Estimated by a model fitted to DFT

Within estimated r2SCAN+rVV10, CoCr2O4(100) on top of SrHBr(001) is found to have an interfacial work of separation of 1 J/m2. Within estimated r2SCAN+rVV10, PrCd(111) on top of TbHg(111) is found to have an interfacial work of separation of 2.9 J/m2. YB4(100) on top of TaSe3(10-1) was studied in estimated r2SCAN+rVV10, where its interfacial work of separation equals 1.3 J/m2. Within estimated r2SCAN+rVV10, Fm-3m Rh(110) on Pnnm FeP2(001) (remark: this method failed a lab check: work of separation) is found to have an interfacial work of separation of 4.2 J/m2. Within estimated r2SCAN+rVV10, Fm-3m GeTe(100) on Pm-3m Mg3NF3(100) is found to have an interfacial work of separation of 0.8 J/m2. Within estimated r2SCAN+rVV10, SrTiO3(100) on top of RuS2(100) is found to have an interfacial work of separation of 0.9 J/m2. Within estimated r2SCAN+rVV10, TaNi3(100) on top of MgGeN2(100) (remark: this method failed a lab check: work of separation) is found to have an interfacial work of separation of 3.1 J/m2. P42/mnm IrO2(100) on I4/mmm OsAl2(101) was studied in estimated r2SCAN+rVV10 (remark: this method failed a lab check: work of separation), where its interfacial work of separation equals 4.9 J/m2. Within estimated r2SCAN+rVV10, Ga(100) on top of SrSn(010) is found to have an interfacial work of separation of 1.1 J/m2. Within estimated r2SCAN+rVV10, Ag(111) on top of BaH2(100) (remark: this method failed a lab check: work of separation) is found to have an interfacial work of separation of 1 J/m2. Li(100) on top of fcc Co(110) was studied in estimated r2SCAN+rVV10, where its interfacial work of separation equals 2.4 J/m2. perovskite CaSnO3(001) on top of SrTiO3(100) was studied in estimated r2SCAN+rVV10, where its interfacial work of separation equals 1.5 J/m2. Within estimated r2SCAN+rVV10, NdPt2(110) on top of Hf(10-10) is found to have an interfacial work of separation of 4.1 J/m2. In(101) on top of TiSe(10-10) was studied in estimated r2SCAN+rVV10, where its interfacial work of separation equals 0.8 J/m2. Within estimated r2SCAN+rVV10, Re(0001) on top of CdSnAs2(110) (remark: this method failed a lab check: work of separation) is found to have an interfacial work of separation of 2.6 J/m2. Within estimated r2SCAN+rVV10, Be(10-10) on top of BPO4(100) (remark: this method failed a lab check: work of separation) is found to have an interfacial work of separation of 0.7 J/m2. Within estimated r2SCAN+rVV10, YSi(001) on top of Ca3SnO(110) (remark: this method failed a lab check: work of separation) is found to have an interfacial work of separation of 1 J/m2. NaCl(100) on top of SmSI(0001) was studied in estimated r2SCAN+rVV10, where its interfacial work of separation equals 0.2 J/m2. Within estimated r2SCAN+rVV10, Au2O3(110) on top of DyCl3(010) is found to have an interfacial work of separation of 0.9 J/m2. In(001) on top of ScPtSb(110) was studied in estimated r2SCAN+rVV10 (remark: this method failed a lab check: work of separation), where its interfacial work of separation equals 1.4 J/m2. SnO(001) on top of CaWO4(001) was studied in estimated r2SCAN+rVV10, where its interfacial work of separation equals 0.5 J/m2. Within estimated r2SCAN+rVV10, LaInO3(100) (orthorhombic perovskite type) covered by Pt(111) (remark: this method failed a lab check: a work of adhesion's change between two substrates) is found to have an interfacial work of separation of 1.8 J/m2. P6/mmm SrPd5(11-21) on Im-3m W(110) was studied in estimated r2SCAN+rVV10, where its interfacial work of separation equals 4 J/m2. Pt2Si(100) on top of CsICl2(01-12) was studied in estimated r2SCAN+rVV10 (remark: this method failed a lab check: work of separation), where its interfacial work of separation equals 0.5 J/m2. HfRu(100) on top of Sn(101) was studied in estimated r2SCAN+rVV10, where its interfacial work of separation equals 3.7 J/m2. Within estimated r2SCAN+rVV10, Rb2PtCl6(110) on top of SiO2(100) [P41212] is found to have an interfacial work of separation of 0.9 J/m2. Within estimated r2SCAN+rVV10, Cu(100) on top of ScNbO4(010) (remark: this method failed a lab check: work of separation) is found to have an interfacial work of separation of 1 J/m2. Within estimated r2SCAN+rVV10, ZrSi2(001) on top of KYS2(10-14) (remark: this method failed a lab check: work of separation) is found to have an interfacial work of separation of 0.6 J/m2. Ta2Si(112) on top of SmRh(111) was studied in estimated r2SCAN+rVV10, where its interfacial work of separation equals 4.2 J/m2. MgAu(100) on top of PdS(001) was studied in estimated r2SCAN+rVV10 (remark: this method failed a lab check: work of separation), where its interfacial work of separation equals 2.7 J/m2. Ge3N4(10-10) on top of BeS(110) was studied in estimated r2SCAN+rVV10, where its interfacial work of separation equals 1.2 J/m2. P63/mmc NiSb(10-10) on I4/mmm MoSi2(001) was studied in estimated r2SCAN+rVV10, where its interfacial work of separation equals 1.4 J/m2.